# Surrogate-model predictions for real and hypothetical materials (not calculations)

ML-r2SCAN+rVV10 run on Sn (101)/monolayer HfSe2 junction finished: Wad (unrelaxed) = 0.4 J m-2
ML-r2SCAN+rVV10 run on monolayer MoSe2 on Ti2CCl2 finished: Wad (unrelaxed) = 0.3 J m-2
ML-r2SCAN+rVV10 run on Sn (100)/monolayer Bi2Te3 junction finished: Wad (unrelaxed) = 0.4 J m-2
ML-r2SCAN+rVV10 run on Cu (111)/monolayer MoSe2 junction finished: Wad (unrelaxed) = 0.9 J m-2
ML-r2SCAN+rVV10 run on Mg (0001)/monolayer Bi2Se3 junction finished: Wad (unrelaxed) = 2.1 J m-2
ML-r2SCAN+rVV10 run on NbC (100)/monolayer WSi2N4 junction finished: Wad (unrelaxed) = 0.4 J m-2
ML-r2SCAN+rVV10 run on Pd (111)/monolayer MoS2 junction finished: Wad (unrelaxed) = 1.5 J m-2
ML-r2SCAN+rVV10 run on Ti (0001)/monolayer HfS2 junction finished: Wad (unrelaxed) = 3.2 J m-2
ML-r2SCAN+rVV10 run on Ru (11-20)/monolayer MoSSe (S side down) junction finished: Wad (unrelaxed) = 2.3 J m-2
ML-r2SCAN+rVV10 run on Sn (101)/monolayer PtS2 junction finished: Wad (unrelaxed) = 0.5 J m-2
ML-r2SCAN+rVV10 run on monolayer α-In2Se3 (octahedral In down) on Ca2N finished: Wad (unrelaxed) = 2.8 J m-2
ML-r2SCAN+rVV10 run on monolayer PtTe2 on ZrTe2 finished: Wad (unrelaxed) = 0.3 J m-2